ML-r2SCAN gives NaAlCaO3 (space group P21/m) an estimated direct band gap with SOC of 4.38 eV.
ML-GW (G₀W₀@r2SCAN) predicts that PdMoS$_4$ (space group #35) has an estimated direct band gap with SOC of 1.30 eV.
ML-HSE06 predicts that Mg$_2$TeO$_2$F$_4$ (space group #12) has an estimated direct band gap with SOC of 4.37 eV.
ML-HSE06 predicts that Pb$_2$TiS$_4$ (space group #150) has an estimated direct band gap with SOC of 1.45 eV.
ML-HSE06 gives LaZr$_6$Bi$_3$S$_3$O$_{15}$ (space group #7) an estimated direct band gap with SOC of 2.31 eV.
ML-HSE06 gives V12H14BiBr5N2 (space group P21) an estimated direct band gap with SOC of 1.85 eV.
ML-r2SCAN+rVV10 gives LaAl$_3$Te$_6$ (space group #156) an estimated direct band gap with SOC of 1.10 eV.
ML-HSE06 predicts that Ra$_{14}$La$_7$Ta$_8$AsO$_{46}$ (space group #14) has an estimated direct band gap with SOC of 3.99 eV.
ML-r2SCAN+rVV10 predicts that SnWMoO$_8$ (space group #156) has an estimated direct band gap with SOC of 3.29 eV.
ML-HSE06 predicts that HfZrTe2W2O16 (space group P3m1) has an estimated direct band gap with SOC of 4.25 eV.
ML-r2SCAN gives Sr$_3$ReN$_7$ (space group #194) an estimated direct band gap with SOC of 1.32 eV.
ML-HSE06 gives YGe$_3$SbTe (space group #6) an estimated direct band gap with SOC of 0.46 eV.
ML-HSE06 gives Sr3BiGaO6 (space group P21/c) an estimated direct band gap with SOC of 3.32 eV.
ML-HSE06 predicts that Ga$_2$YO$_4$F (space group #5) has an estimated direct band gap with SOC of 5.30 eV.
ML-r2SCAN+rVV10 gives RbTlScBr$_5$ (space group #15) an estimated direct band gap with SOC of 3.37 eV.
ML-r2SCAN predicts that Li2Sn3O7 (space group P-1) has an estimated direct band gap with SOC of 3.05 eV.
ML-HSE06 predicts that KTlHgCl$_4$ (space group #11) has an estimated direct band gap with SOC of 3.93 eV.
ML-HSE06 predicts that Ta(SO4)2Br (space group P-3m1) has an estimated direct band gap with SOC of 3.50 eV.
ML-GW (G₀W₀@r2SCAN) predicts that RbCd$_2$AlS$_4$ (space group #121) has an estimated direct band gap with SOC of 3.80 eV.
ML-HSE06 gives PbHg2S4 (space group C2/c) an estimated direct band gap with SOC of 1.70 eV.
ML-r2SCAN gives AlCoSi$_4$O$_{11}$ (space group #26) an estimated direct band gap with SOC of 1.81 eV.
ML-HSE06 predicts that CsTlIn$_2$I$_4$ (space group #10) has an estimated direct band gap with SOC of 2.13 eV.
ML-r2SCAN predicts that LiCaNpO$_5$ (space group #15) has an estimated direct band gap with SOC of 0.94 eV.
ML-HSE06 predicts that Na$_2$SrTa$_4$PdO$_{14}$ (space group #139) has an estimated direct band gap with SOC of 2.36 eV.
ML-HSE06 gives Al$_3$Cu$_2$SnTeSeF$_9$ (space group #99) an estimated direct band gap with SOC of 2.12 eV.
ML-HSE06 gives C$_7$H$_4$BrN (space group #14) an estimated direct band gap with SOC of 3.84 eV.
ML-HSE06 gives Ca$_3$SiN$_3$F (space group #15) an estimated direct band gap with SOC of 3.77 eV.
ML-r2SCAN+rVV10 gives C$_{14}$H$_{14}$CuSeN$_2$O$_2$ (space group #7) an estimated direct band gap with SOC of 1.39 eV.
ML-HSE06 predicts that Mg$_2$CuH$_5$ (space group #107) has an estimated direct band gap with SOC of 3.11 eV.
ML-HSE06 gives CsScO$_2$ (space group #129) an estimated direct band gap with SOC of 4.92 eV.
ML-HSE06 predicts that AgSe$_2$IO$_8$ (space group #12) has an estimated direct band gap with SOC of 2.69 eV.
ML-HSE06 predicts that BaClF (space group #129) has an estimated direct band gap with SOC of 6.90 eV.